Estimated by a model fitted to DFT

tetragonal Ta2Se(001) on an orthorhombic SrSi6N8(100) substrate; estimated r2SCAN+rVV10 (remark: this method failed a lab check: work of separation); work of separation (WoS) 0.66 J m⁻²
cubic Co3O4(100) on a cubic Cu3TaSe4(100) substrate; estimated r2SCAN+rVV10; work of separation (WoS) 1.28 J m⁻²
cubic Mo(100) on a tetragonal MgTa2O6(100) substrate; estimated r2SCAN+rVV10 (remark: this method failed a lab check: work of separation); work of separation (WoS) 2.04 J m⁻²
I4/mmm Li2CN2(101) on R-3m MgCN2(11-20); estimated r2SCAN+rVV10; work of separation (WoS) 0.66 J m⁻²
hexagonal Zr(10-10) on an InSe(0001) [P-6m2] substrate; estimated r2SCAN+rVV10 (remark: this method failed a lab check: work of separation); work of separation (WoS) 2.5 J m⁻²
cubic ScSe(100) on a rhombohedral YI3(0001) substrate; estimated r2SCAN+rVV10 (remark: this method failed a lab check: work of separation); work of separation (WoS) 0.3 J m⁻²
cubic TbZn(100) on a hexagonal Nb5N6(10-10) substrate; estimated r2SCAN+rVV10; work of separation (WoS) 4.16 J m⁻²
I4/mmm K2HgO2(001) on Fm-3m CaTe(100); estimated r2SCAN+rVV10; work of separation (WoS) 0.22 J m⁻²
hexagonal Er(0001) on a tetragonal TaMoN(001) substrate; estimated r2SCAN+rVV10; work of separation (WoS) 2.8 J m⁻²
trigonal Ti3O(0001) on a cubic HoHg(100) substrate; estimated r2SCAN+rVV10; work of separation (WoS) 3.33 J m⁻²
hexagonal Ti3SiC2(10-12) on a tetragonal InGaSb2(100) [zincblende (110)] substrate; estimated r2SCAN+rVV10 (remark: this method failed a lab check: work of separation); work of separation (WoS) 1.49 J m⁻²
hexagonal TiB2(10-11) on a tetragonal MgF2(101) substrate; estimated r2SCAN+rVV10 (remark: this method failed a lab check: work of separation); work of separation (WoS) 0.95 J m⁻²
R-3m MoB2(01-12) on P4/mmm NbRu(111); estimated r2SCAN+rVV10; work of separation (WoS) 4.36 J m⁻²
cubic NbO(100) on a cubic Ba2MgWO6(100) substrate; estimated r2SCAN+rVV10 (remark: this method failed a lab check: work of separation); work of separation (WoS) 4.13 J m⁻²
tetragonal NbGa3(112) on a cubic Mo(110) substrate; estimated r2SCAN+rVV10; work of separation (WoS) 4.44 J m⁻²
hexagonal Ru(10-11) on a hexagonal Ta2GaC(0001) substrate; estimated r2SCAN+rVV10; work of separation (WoS) 6.05 J m⁻²
Im-3m Li(111) on P63/mmc V2GaC(0001); estimated r2SCAN+rVV10; work of separation (WoS) 2.29 J m⁻²
monoclinic MoO2(010) on a trigonal SrMg2N2(0001) substrate; estimated r2SCAN+rVV10 (remark: this method failed a lab check: work of separation); work of separation (WoS) 1.47 J m⁻²
R3m NiS(11-20) on P-421c Pd4S(110); estimated r2SCAN+rVV10; work of separation (WoS) 2.28 J m⁻²
cubic Pt(110) on an orthorhombic K2SO4(100) substrate; estimated r2SCAN+rVV10 (remark: this method failed a lab check: work of separation); work of separation (WoS) 0.34 J m⁻²
Al(111) bonded to cubic perovskite-structured KMgF3(110); estimated r2SCAN+rVV10 (remark: this method failed a lab check: a work of adhesion's change between two substrates); interfacial cleavage energy 0.5 J m⁻²
orthorhombic LaRh(010) on a cubic Y2C3(110) substrate; estimated r2SCAN+rVV10; work of separation (WoS) 1.71 J m⁻²
cubic LaRu2(111) on a hexagonal ThNi2(0001) substrate; estimated r2SCAN+rVV10; work of separation (WoS) 3.22 J m⁻²
orthorhombic ScSi(010) on an orthorhombic BaB2Se6(001) substrate; estimated r2SCAN+rVV10 (remark: this method failed a lab check: work of separation); work of separation (WoS) 1.48 J m⁻²
orthorhombic ZrSi2(001) on a cubic Bi2Ir2O7(100) substrate; estimated r2SCAN+rVV10; work of separation (WoS) 2.54 J m⁻²
P42/mnm TaO2(110) on I4/mmm Pt2Si(112); estimated r2SCAN+rVV10; work of separation (WoS) 1.53 J m⁻²
Im-3m Li(100) on Pm-3m TmTl(110); estimated r2SCAN+rVV10; work of separation (WoS) 1.42 J m⁻²
Ce(001) bonded to K2NiF4-structured Sr2TiO4(001); estimated r2SCAN+rVV10 (remark: this method failed a lab check: a work of adhesion's change between two substrates); interfacial cleavage energy 1.48 J m⁻²
hexagonal Sc5Ge3(10-10) on a hexagonal LaBr3(10-10) substrate; estimated r2SCAN+rVV10 (remark: this method failed a lab check: work of separation); work of separation (WoS) 0.9 J m⁻²
Fd-3m Fe3O4(100) on Fm-3m LiBr(100); estimated r2SCAN+rVV10 (remark: this method failed a lab check: work of separation); work of separation (WoS) 0.6 J m⁻²
hexagonal Lu(0001) on a cubic NbN(100) substrate; estimated r2SCAN+rVV10; work of separation (WoS) 3.1 J m⁻²
Cmmm Nb5B6(010) on P42/mnm NiF2(110); estimated r2SCAN+rVV10 (remark: this method failed a lab check: work of separation); work of separation (WoS) 1.48 J m⁻²